Machine-learning estimates for real and hypothetical materials (not first-principles results)

Mn4Cu2GeAg in #115 was studied in ML-r2SCAN, where its bare plasma frequency ωpl equals 3.40 eV.

RuAg8Cu4Ba3F24 in #14 was studied in ML-r2SCAN, where its bare plasma frequency ωpl equals 0.41 eV.